Estimates for ideal, clean interfaces

Formula; Functional; Remark; Result
CuAl2-structured W2B(101)–Ru(0001) interface; ML-r2SCAN+rVV10; this method has passed no lab check, and failed one on pairs that react; work of separation (WoS) 5.5 J/m^2
MgCu2(110)/SrAg5(0001); ML-r2SCAN+rVV10; -; work of interfacial separation 2.16 J/m^2
I4/mmm Sr2TiO4(110) on I-42d CuInS2(101); ML-r2SCAN+rVV10; -; work of interfacial separation 1.17 J/m^2
Ni3N(11-21)/hexagonal NbN(10-10); ML-r2SCAN+rVV10; -; work of interfacial separation 2.54 J/m^2
NaTmS2(10-14)/CoAl2O4(100); ML-r2SCAN+rVV10; -; work of interfacial separation 1.48 J/m^2
Mo2N(101)/AlP(111)B; ML-r2SCAN+rVV10; this method failed a lab check: work of separation; work of interfacial separation 3.14 J/m^2
Zn2SnO4(001) [spinel (100)]/Bi2O2Se(101); ML-r2SCAN+rVV10; -; work of interfacial separation 1.17 J/m^2
IrGe4(0001)/TaSe3(10-1); ML-r2SCAN+rVV10; -; work of interfacial separation 0.45 J/m^2
TiN(001) on SrO(001) (rock salt structure); ML-r2SCAN+rVV10; this method failed a lab check: a work of adhesion's change between two substrates; work of separation (WoS) 0.81 J/m^2
CaS(100)/Y2Si2O7(110); ML-r2SCAN+rVV10; -; work of interfacial separation 0.82 J/m^2
AlGaN2(010) [wurtzite (10-10)]/MnTe(10-12); ML-r2SCAN+rVV10; -; work of interfacial separation 1.07 J/m^2
V3S(110)/Nb3Te(111); ML-r2SCAN+rVV10; -; work of interfacial separation 3.47 J/m^2
MoN(10-10)/Mg2NF(001); ML-r2SCAN+rVV10; this method failed a lab check: work of separation; work of interfacial separation 1.86 J/m^2
FeNi3(110)/K2PtS2(011); ML-r2SCAN+rVV10; this method failed a lab check: work of separation; work of interfacial separation 1.34 J/m^2
lithiophosphate-structured Li3PO4(010)–TiAl(101) interface; ML-r2SCAN+rVV10; this method failed a lab check: a work of adhesion's change between two substrates; work of separation (WoS) 0.87 J/m^2
Na(110)/CuAl2(211); ML-r2SCAN+rVV10; -; work of interfacial separation 1.17 J/m^2